Machine-learning estimates for real and hypothetical materials (not first-principles results)

At the ML-r2SCAN + SOC level, PmGeF5 [P21/c, #14] shows a conduction band spin splitting parameter αc of 0.000 eV Å.
According to ML-r2SCAN + SOC, KCdHCl2 [P-1] has a conduction band spin splitting parameter αc of 0.000 eV Å.